ML estimates (not calculations):

Within ML-r²SCAN with HSE06's shift, amorphous Mo64Y36 oxide (remark: a learned potential made the glass; this method failed a lab check) is found to have an estimated Tauc gap of 4.14 eV.